tetragonal Y₂Fe₃RuAs₄ [No. 115] | ML-r2SCAN meta-GGA | elastic modulus c12: 79 GPa
tetragonal K₂CdCl₄ [No. 139] | ML-r²SCAN+rVV10 | elastic modulus c12: 13 GPa
monoclinic Ti₃Te₇ [No. 12] | ML-r2SCAN meta-GGA | elastic modulus c12: 14 GPa
monoclinic Sr₃Ga₂ZrO₉ [No. 5] | ML-r²SCAN+U | elastic modulus c12: 100 GPa
Sr2Ca3YNb2 [P-1] | ML-r2SCAN meta-GGA | elastic modulus c12: 17 GPa
monoclinic Ba₂GaSnP [No. 11] | ML-r²SCAN+rVV10 | elastic modulus c12: 17 GPa
tetragonal SrCrIrGa₂ [No. 119] | ML-r2SCAN meta-GGA | elastic modulus c12: 48 GPa
triclinic Y₂In₂SiGeO₁₀ [No. 2] | ML-r2SCAN meta-GGA | elastic modulus c12: 104 GPa
orthorhombic La₃Al₄Si₄ [No. 71] | ML-r2SCAN meta-GGA | elastic modulus c12: 60 GPa
orthorhombic La₃SnN₂ [No. 59] | ML-r²SCAN+rVV10 | elastic modulus c12: 42 GPa
monoclinic Al₂GaAs₃ [No. 9] | ML-r2SCAN meta-GGA | elastic modulus c12: 47 GPa
Lu6Al5Sb10C9 [P4/mbm] | ML-r2SCAN meta-GGA | elastic modulus c12: 53 GPa
trigonal ScZr₃Sn₂N₂ [No. 156] | ML-r2SCAN meta-GGA | elastic modulus c12: 83 GPa
Sr2Ag2In3 [C2/m] | ML-r2SCAN meta-GGA | elastic modulus c12: 32 GPa
triclinic Gd₂TiO₅ [No. 1] | ML-r2SCAN meta-GGA | elastic modulus c12: 95 GPa
As2O2I6 [P21/c] | ML-r²SCAN+rVV10 | elastic modulus c12: 5 GPa
Ca2Ir3PdSn4 [P-4m2] | ML-r2SCAN meta-GGA | elastic modulus c12: 94 GPa
monoclinic Ta₂PdTe₄ [No. 12] | ML-r2SCAN meta-GGA | elastic modulus c12: 47 GPa
monoclinic La₂VOF₆ [No. 9] | ML-r²SCAN+U and HSE06 | elastic modulus c12: 66 GPa
monoclinic calcium aluminum pentahydride [No. 14] | ML-r2SCAN meta-GGA | elastic modulus c12: 28 GPa
tetragonal Sc₄Rh₃Ni [No. 123] | ML-r2SCAN meta-GGA | elastic modulus c12: 102 GPa
monoclinic Ti₁₀Mn₄Cu₄TeMo [No. 8] | ML-r2SCAN meta-GGA | elastic modulus c12: 78 GPa
SrMgCr2P4O16 [Pmmm] | ML-r²SCAN+U | elastic modulus c12: 40 GPa
monoclinic Sr₂ZnOF₆ [No. 9] | ML-r²SCAN+U and HSE06 | elastic modulus c12: 47 GPa